{"formula": "film of MgCu2-type YNi2(100) on orthorhombic GeS(001), fit 3", "xc": "ML-r²SCAN+rVV10 with HSE06 band edges", "remark": "this method failed a lab check", "barrier height ΦBn [eV]": 1.0}
{"formula": "amorphous Si40Ba38Al22 oxynitride with 13% N", "xc": "ML-r²SCAN+rVV10", "remark": "a learned potential made the glass", "volumetric mass density [g/cm^3]": 4.0}